Task: estimate the ML-r²SCAN+rVV10 result for Ba8CaSb6 (space group R-3, rhombohedral).
Answer: shear modulus 13.3 GPa